Crystal & Symmetry & System & Theory & Result \\
\hline
Ti2CuSn(100) surface & Fm-3m & - & an ML model of the study of adsorption in HSE06+D4 (starting from r2SCAN's structures) & hydrogen adsorption energy E_ads at the HSE06-D4 level -0.93 eV \\
Mg6Co16Si7(110) surface & Fm-3m & - & ML-RPBE & RPBE ΔE_ads(*H) -0.80 eV \\
CuCo3O7(011) surface & P-1 & - & ML-r2SCAN meta-GGA & adsorption energy E_ads of O at the r2SCAN level 2.99 eV \\
NbNi12CuZn2(001) surface & P4/mmm & - & ML-RPBE & RPBE ΔE_ads(*N) -0.48 eV \\
Au & Fm-3m & (111) surface & ML-r2SCAN meta-GGA & adsorption energy E_ads of S at the r2SCAN level -0.15 eV \\
Hf2RhIn & P4/mmm & (110) surface & ML-BEEF-vdW, on RPBE's structures & E_ads(H) from BEEF-vdW -0.65 eV \\
Ba2In6Sn(001) surface & P-1 & - & ML-RPBE & RPBE ΔE_ads(*O) -0.34 eV \\
CdV39Sb39O(001) surface & Pm & - & an ML model of the study of adsorption in HSE06+D4 (starting from r2SCAN+rVV10's structures) & sulfur adsorption energy E_ads at the HSE06-D4 level -1.27 eV \\
V8Ga(0001) surface & R-3 & - & ML-r2SCAN meta-GGA & adsorption energy E_ads of H at the r2SCAN level -1.06 eV \\
Pd2Cd(010) surface & Cmcm & - & an ML model of the study of adsorption in HSE06+D4 (starting from r2SCAN's structures) & oxygen adsorption energy E_ads at the HSE06-D4 level 1.96 eV \\
Nb2TcRu(110) surface & Fm-3m & - & ML-RPBE & RPBE-calculated adsorption energy E_ads for OH -1.36 eV \\
Pt2RhS4(103) surface & Imma & - & an ML model of the study of adsorption in HSE06+D4 (starting from r2SCAN's structures) & hydrogen adsorption energy E_ads at the HSE06-D4 level -0.63 eV \\
Sn4SbTe7 & P3m1 & (11-20) surface & ML-RPBE & RPBE-calculated adsorption energy E_ads for CH3 0.96 eV \\
Pd6Mn2Sb & Cmmm & (010) surface & ML-RPBE & RPBE-calculated adsorption energy E_ads for OOH 3.90 eV \\
Si4B16C3N9(101) surface & I4/mmm & - & an ML model of the study of adsorption in HSE06 (starting from r2SCAN's structures) & HSE06 ΔE_ads(O) -1.09 eV \\
NbTi3O2(10-10) surface & P63/mmc & - & ML-r2SCAN meta-GGA & adsorption energy E_ads of O at the r2SCAN level -3.08 eV \\
Hf3Mg2Sc6Si2Se(116) surface & I-4m2 & - & ML-RPBE & RPBE ΔE_ads(*N) -3.06 eV \\
Pt9Zn2Sn & P3m1 & (11-20) surface & ML-RPBE & RPBE-calculated adsorption energy E_ads for OH 0.49 eV \\
ordered Zr0.75Ti0.25B(100) surface & Pm-3m & - & an ML model of the study of adsorption in HSE06 (starting from r2SCAN's structures) & HSE06 ΔE_ads(H) -1.27 eV \\
Ni2YCu2(0001) surface & P63/mmc & - & ML-RPBE & RPBE ΔE_ads(*O) -1.03 eV \\
SiNi9Bi2Se6 & P3 & (10-10) surface & an ML model of the study of adsorption in HSE06 (starting from r2SCAN's structures) & HSE06 ΔE_ads(O) 0.86 eV \\
Tm4Al2CuBiPd2 & Cm & (001) surface & an ML model of the study of adsorption in HSE06+D4 (starting from r2SCAN+rVV10's structures) & oxygen adsorption energy E_ads at the HSE06-D4 level -2.66 eV \\
Mg9Ti17Si2N9(010) surface & Amm2 & - & ML-BEEF-vdW, on RPBE's structures & ΔE_CO* (BEEF-vdW) -1.20 eV \\
Li6C5(131) surface & C2/m & - & an ML model of the study of adsorption in HSE06+D4 (starting from r2SCAN's structures) & fluorine adsorption energy E_ads at the HSE06-D4 level -1.19 eV \\
InAs(11-22) surface & P63/mmc & - & ML-RPBE & RPBE ΔE_ads(*Cl) -0.50 eV \\
HgBSbTe(11-20) surface & R3m & - & an ML model of the study of adsorption in HSE06+D4 (starting from r2SCAN+rVV10's structures) & sulfur adsorption energy E_ads at the HSE06-D4 level -0.69 eV \\
Sc4As2Se3 & Immm & (121) surface & an ML model of the study of adsorption in HSE06 (starting from r2SCAN's structures) & CO adsorption energy (HSE06) -0.57 eV \\
CaYMgZnIn4(001) surface & I-4m2 & - & ML-RPBE & RPBE-calculated adsorption energy E_ads for HCOO -2.58 eV \\
Ni3P2Pd(0001) surface & P-62m & - & an ML model of the study of adsorption in HSE06+D4 (starting from r2SCAN's structures) & carbon adsorption energy E_ads at the HSE06-D4 level 3.26 eV \\
LaVO3(100) surface & Pnma & - & ML-RPBE & RPBE ΔE_ads(*N) -0.19 eV \\
Nb4AuSnB2(10-10) surface & P-6m2 & - & ML-RPBE & RPBE-calculated adsorption energy E_ads for OOH 2.18 eV \\
Sr3Hf2O7 & I4/mmm & (001) surface & an ML model of the study of adsorption in HSE06 (starting from r2SCAN's structures) & NH3 adsorption energy (HSE06) -0.78 eV \\